TiTa3Re4 (space group P4/mmm) by ML-r2SCAN => interband ε2 (1.5 eV) 24
Pb3Al3SbSi2O14 (space group P321, No. 150) by ML-r2SCAN => highest polar longitudinal frequency 1037 cm-1
BaRh2(Sb2O7)2 (space group P-1) by ML-HSE06 => refractive index 2.0
Cr2IrNi (space group Pmm2) by ML-r2SCAN => magnon bandwidth 523 meV
TaVNiAu5 (space group P4/mmm, No. 123) by ML-r2SCAN => largest atomic moment 2.2 μB
MgSc6TeSe7 (space group I-4m2, No. 119) by ML-r2SCAN => resistivity times mean free path 21 ×10⁻¹⁶ Ω m²
La5Cu2 (space group C2/c, No. 15) by ML-r2SCAN => states at Fermi level 1.0 per eV per atom
LiRb3InHf2TiSbO12 (space group P1) by ML-PBEsol => estimated least direct gap 3.1 eV